# Learned estimates of DFT results for known or invented materials (not simulated directly)

Compound	Functional	Remark	ΦBn [eV]
GaN (10-10)/LaZn interface	ML-r²SCAN with HSE06 band edges	this method failed a lab check	0.97